According to ML-r2SCAN with hybrid band edges, the 4H-SiC–Zr0.8Ta0.2O2.1 interface (remark: a learned potential made the glass; this method failed a lab check) has an electron barrier height of 0.3 eV.
At the ML-r2SCAN with hybrid band edges level, the single-layer WSe2–Zr0.8Ga0.2O1.9 interface (remark: a learned potential made the glass; this method failed a lab check) shows an electron barrier height of 1.0 eV.
At the ML-r2SCAN with hybrid band edges level, the SiGe–Al0.5Ti0.5O1.5N0.17 interface (remark: a learned potential made the glass; this method failed a lab check) shows an electron barrier height of 0.7 eV.
According to ML-r2SCAN with hybrid band edges, the Si–Sc0.9Si0.1O1.55 interface (remark: a learned potential made the glass; this method failed a lab check) has an electron barrier height of 1.7 eV.
At the ML-r2SCAN with hybrid band edges level, amorphous Zr0.7Mg0.3O1.24N0.31 on GaN (remark: a learned potential made the glass; this method failed a lab check) shows an electron barrier height of 1.0 eV.
At the ML-r2SCAN with hybrid band edges level, amorphous Y0.6Ca0.4O1.3 on InP (remark: a learned potential made the glass; this method failed a lab check) shows an electron barrier height of 2.2 eV.
According to ML-r2SCAN with hybrid band edges, the single-layer WS2–Zr0.6Al0.4O1.8 interface (remark: a learned potential made the glass; this method failed a lab check) has an electron barrier height of 1.6 eV.
According to ML-r2SCAN with hybrid band edges, the Si–Y0.6La0.4O1.5 interface (remark: a learned potential made the glass; this method failed a lab check) has an electron barrier height of 1.7 eV.
According to ML-r2SCAN with hybrid band edges, the GaN–Sr0.7Nb0.3O1.45 interface (remark: a learned potential made the glass; this method failed a lab check) has an electron barrier height of 1.5 eV.
According to ML-r2SCAN with hybrid band edges, amorphous Ta0.6Pr0.4O2.1 on 4H-SiC (remark: a learned potential made the glass; this method failed a lab check; 4f levels left out) has an electron barrier height of 0.4 eV.
According to ML-r2SCAN with hybrid band edges, the GaN–Hf0.8Ba0.2O1.8 interface (remark: a learned potential made the glass; this method failed a lab check) has an electron barrier height of 2.0 eV.
At the ML-r2SCAN with hybrid band edges level, amorphous Si0.8Ho0.2O1.9 on 4H-SiC (remark: a learned potential made the glass; this method failed a lab check; 4f levels left out) shows an electron barrier height of 2.4 eV.